Surrogate-model predictions for materials that may not exist (not simulated directly).

Calculations on LaAl(PO4)2 (No. 147) with ML-r2SCAN shifted to the HSE06 gap yield a 589 nm birefringence of 0.013. Calculations on K6SrSe4 (P63mc) with ML-r2SCAN shifted to the HSE06 gap yield a 589 nm birefringence of 0.007.